Neural-network predictions (not simulated directly):

ML-r2SCAN+U run on Cu8MgSrO10 (P-42m) finished: density = 5.7 g/cm³
ML-r²SCAN run on PdVSb (Pnma) finished: density = 8.5 g/cm³